Estimated by a model fitted to DFT

Pm-3m SrMg(111) on Pm-3m Pd3Sn(111); estimated r2SCAN+rVV10; work of separation per unit area: 2.5 J/m2
PaIr$_3$(100) on top of rubidium azide (112); estimated r2SCAN+rVV10 (remark: this method failed a lab check: work of separation); work of separation per unit area: 0.9 J/m2
antimony trisulfide (100) on top of SnSb$_2$Te$_4$(0001); estimated r2SCAN+rVV10; work of separation per unit area: 0.21 J/m2
Hf$_5$Ge$_3$(10-10) on top of Bi$_2$In$_4$S$_9$(001); estimated r2SCAN+rVV10 (remark: this method failed a lab check: work of separation); work of separation per unit area: 3.24 J/m2